Properties predicted by machine learning for real and hypothetical materials:

[ML-r2SCAN] strontium rhodium tin antimonide SrRh6Sn3Sb (P-6m2): shear modulus = 64 GPa
[ML-r2SCAN] Mg (P6/mmm), dilute solid solution of scandium: heat of solution from its element = 0.12 eV
[ML-r2SCAN] Hg2SeTe3Zn2 (Cmm2): formation energy = -0.41 eV per atom
[ML-r2SCAN] indium niobium fluoride In2NbF6 (P2/c), (111)-oriented surface, from the bulk band edges: ionization energy = 4.78 eV